{"formula": "Re(0001) on LiYF4(101) (scheelite structure)", "xc": "ML-r2SCAN+rVV10", "remark": "this method failed a lab check", "ideal work of separation [J/m2]": 0.54}
{"formula": "Ca4Ge3Al", "sg": "Pmm2", "xc": "ML-r2SCAN", "compression modulus [GPa]": 48.7}